Q: What does ML-r2SCAN give for the Sr₂Hf₇O₁₆ (01-12) surface (R-3, no. 148) (from the bulk band edges)?
A: The valence band maximum below the vacuum level is 6.57 eV.

Task: estimate the ML-r2SCAN result for the Mg₂In₂S₅ (0001) surface (P-3m1, no. 164) (from the bulk band edges).
Answer: valence band maximum below the vacuum level 5.69 eV

Task: estimate the ML-r2SCAN result for the La₂Hf₉Mn₃O₂₇ (110) surface (P2₁/c, no. 14) (from the bulk band edges).
Answer: valence band maximum below the vacuum level 6.19 eV

Q: What does ML-r2SCAN give for the AgCd₂AlSe₄ (102) surface (I-42m, no. 121) (from the bulk band edges)?
A: The valence band maximum below the vacuum level is 5.92 eV.

Task: estimate the ML-r2SCAN result for the La₂(HAsO₃)₃·H₂O (001) surface (C2/c, no. 15) (from the bulk band edges).
Answer: valence band maximum below the vacuum level 7.00 eV

Task: estimate the ML-HSE06 result for the MgCo₂SbO₆ (010) surface (Cm, no. 8) (from the bulk band edges).
Answer: valence band maximum below the vacuum level 6.75 eV

Task: estimate the ML-HSE06 result for the langbeinite-type Ba₂Zr₂Si₃O₁₂ (211) surface (from the bulk band edges).
Answer: valence band maximum below the vacuum level 7.83 eV

Q: What does ML-r2SCAN+U give for the (20-1) surface of Co4TeSeO6F4 (P21) (from the bulk band edges)?
A: The valence band maximum below the vacuum level is 7.16 eV.

Task: estimate the ML-HSE06 result for the Li₆MgTe₄ (111) surface (Cmcm, no. 63) (from the bulk band edges).
Answer: valence band maximum below the vacuum level 5.11 eV

Task: estimate the ML-r2SCAN result for the PrSiSe₃ (110) surface (Pna2₁, no. 33) (from the bulk band edges) (remark: 4f levels left out).
Answer: valence band maximum below the vacuum level 5.55 eV

Task: estimate the ML-r2SCAN result for the (10-1) surface of Ag2IF·H2O (P21) (from the bulk band edges).
Answer: valence band maximum below the vacuum level 5.62 eV

Task: estimate the ML-HSE06 result for the Sr₂Lu₂O₅ (001) surface (P2₁/m, no. 11) (from the bulk band edges).
Answer: valence band maximum below the vacuum level 5.37 eV

Q: What does ML-r2SCAN give for the rubidium fluoride (210) surface (Fm-3m, no. 225) (from the bulk band edges)?
A: The valence band maximum below the vacuum level is 6.22 eV.

Task: estimate the ML-r2SCAN+U result for the Ac₂Cr₃Fe₃CoO₁₈ (10-14) surface (R-3m, no. 166) (from the bulk band edges).
Answer: valence band maximum below the vacuum level 6.96 eV

Task: estimate the ML-r2SCAN result for the (010) surface of K2Be5As4 (Cmcm) (from the bulk band edges).
Answer: valence band maximum below the vacuum level 1.92 eV

Q: What does ML-r2SCAN give for the yttrium disulfide (20-1) surface (C2/m, no. 12) (from the bulk band edges)?
A: The valence band maximum below the vacuum level is 6.02 eV.

Q: What does ML-HSE06 give for the Cs₂GaBiTeH₂ (10-1) surface (P2₁, no. 4) (from the bulk band edges)?
A: The valence band maximum below the vacuum level is 3.62 eV.

Task: estimate the ML-HSE06 result for the calcium zirconium oxide (10-14) surface (R-3, no. 148) (from the bulk band edges).
Answer: valence band maximum below the vacuum level 7.58 eV

Q: What does ML-HSE06 give for the LuScO₂I₂ (11-1) surface (C2/m, no. 12) (from the bulk band edges)?
A: The valence band maximum below the vacuum level is 6.54 eV.

Task: estimate the ML-r2SCAN result for the BaTl₂S₄ (110) surface (I4₁/a, no. 88) (from the bulk band edges).
Answer: valence band maximum below the vacuum level 5.77 eV

Task: estimate the ML-r2SCAN result for the lutetium orthovanadate (001) surface (I4₁/a, no. 88) (from the bulk band edges).
Answer: valence band maximum below the vacuum level 7.77 eV

Task: estimate the ML-r2SCAN result for the C₁₁H₁₅Cl₂NO₂ (20-1) surface (P2₁, no. 4) (from the bulk band edges).
Answer: valence band maximum below the vacuum level 5.96 eV

Task: estimate the ML-r2SCAN result for the Sr₂As₃O₉I (21-30) surface (P-3, no. 147) (from the bulk band edges).
Answer: valence band maximum below the vacuum level 6.87 eV

Task: estimate the ML-r2SCAN+rVV10 result for the ordered AlSb₀.₅As₀.₅ (110) surface (I-42d, no. 122) (from the bulk band edges).
Answer: valence band maximum below the vacuum level 5.31 eV

Task: estimate the ML-r2SCAN+rVV10 result for the BaCaZnS₃ (010) surface (Cmcm, no. 63) (from the bulk band edges).
Answer: valence band maximum below the vacuum level 3.76 eV

Task: estimate the ML-HSE06 result for the Zn₅Ti₄Ta₂O₁₈ (10-14) surface (R-3, no. 148) (from the bulk band edges).
Answer: valence band maximum below the vacuum level 8.19 eV

Task: estimate the ML-HSE06 result for the TaAsO₄ (111) surface (Cc, no. 9) (from the bulk band edges).
Answer: valence band maximum below the vacuum level 8.05 eV

Q: What does ML-r2SCAN give for the KErCr₂O₈ (11-1) surface (C2/c, no. 15) (from the bulk band edges) (remark: 4f levels left out)?
A: The valence band maximum below the vacuum level is 7.88 eV.

Task: estimate the ML-HSE06 result for the (1-10) surface of C6H12N10O3 (P-1) (from the bulk band edges).
Answer: valence band maximum below the vacuum level 6.84 eV

Q: What does ML-r2SCAN give for the ZnGeO₂ (010) surface (Pca2₁, no. 29) (from the bulk band edges)?
A: The valence band maximum below the vacuum level is 5.98 eV.

Task: estimate the ML-r2SCAN result for the (100) surface of K6NaTiAlO7 (C2/c) (from the bulk band edges).
Answer: valence band maximum below the vacuum level 2.93 eV

Task: estimate the ML-r2SCAN+U result for the magnesium chromate (112) surface (Cmcm, no. 63) (from the bulk band edges).
Answer: valence band maximum below the vacuum level 8.37 eV